Rough figures, taken from calculations and perturbed at random

Within approximate HSE06, C on O's site next to Fe on Ga's site in beta-Ga2O3 in C2/m is found to have an E(0/+1) - E_VBM of 2.86 eV.

Within approximate HSE06, Ti on Zr's site next to Y on Zr's site in monoclinic ZrO2 in P21/c is found to have a binding energy E_b for neutral defects (energy released on pairing) of 0.26 eV.

The Ti-N pair (Ti_Hf–N_i) in baddeleyite-type hafnium oxide was studied in approximate HSE06 (remark: Ti_Hf–N_i can rearrange into a lower defect), where its E(+1/+2) - E_VBM equals 1.83 eV.

Within approximate HSE06, the C-N pair (C_Al–N_O) in sapphire (alumina) (remark: C_Al–N_O(-4) has rearranged away from the named sites; C_Al–N_O(-4) may not be converged; the host may rearrange around C_Al–N_O(-4)) is found to have an E(−4/−3) - E_VBM of 6.99 eV.

Within approximate HSE06, the As-P pair (As_Si–P_C) in 4H-silicon carbide (remark: As_Si–P_C(+2) can rearrange into a lower defect) is found to have a binding energy E_b for As_Si^+1 + P_C^+1 → (As_Si–P_C)^+2 (energy released on pairing) of -0.1 eV.